None of the values below was calculated or measured; each is a machine-learned estimate of what the named method would yield. Some random noise has been added.

The short answer is that the surrogate HSE06 neutral-state binding energy for the Zr interstitial adjacent to the F_i defect in GaN is 4.62 eV.
With the surrogate HSE06 functional, the defect-pair binding energy for Cu at a site normally held by In as a nearest neighbour of the Fe_In substitutional defect in In2O3 (Ia-3) (remark: all defects neutral) works out to about 0.1 eV.
The defect-pair binding energy obtained with surrogate HSE06 for a pair of adjacent defects in wurtzite AlN comprising an extra Al atom between lattice sites and O on the N sublattice (remark: all defects neutral) is about -0.01 eV.
Density functional theory with surrogate HSE06 puts the complex binding energy (sum of the two neutral formation energies minus that of the neutral pair) for interstitial H and C on the O sublattice in adjacent positions in the ZnO (P63mc) lattice at 2.30 eV.
The value we adopt for the surrogate HSE06 binding energy of a single W adatom paired with Li occupying one Mo site at nearest-neighbour distance in monolayer MoS2 (remark: all defects neutral) is 6.5 eV.
With surrogate HSE06, the pair binding strength (energy by which the neutral pair lies below its separate neutral constituents) for an extra F atom between lattice sites captured by the Se vacancy in bulk 2H-WSe2 is 2.9 eV.
With surrogate HSE06, the neutral-state binding energy for the Cr interstitial immediately neighbouring a single Na interstitial in rock-salt MgO is 1.4 eV.
Surrogate HSE06 predicts the association energy (energy released on pairing, with all species neutral) for the nearest-neighbour pair of a vacancy on the O sublattice and B substituting for Al in θ-Al2O3 to be 0.29 eV.
Next is C substituting for Se in the first coordination shell of one P atom in place of a host Se atom in zinc-blende ZnSe, where surrogate HSE06 puts the binding energy (neutral pair relative to its separate neutral parts, positive if bound) at 0.5 eV.
Q: What is the surrogate HSE06 binding energy (cost of moving the two defects far apart, all species neutral) for a defect pair in GaSb (F-43m) with an extra O atom between lattice sites next to S at a site normally held by Sb? A: 0.8 eV.
[surrogate HSE06] The neutral-pair binding energy (positive when the pair is more stable than its separate neutral parts) for the V_S defect in the first coordination shell of Cr substituting for Mo in monolayer MoS2 is 1.43 eV.
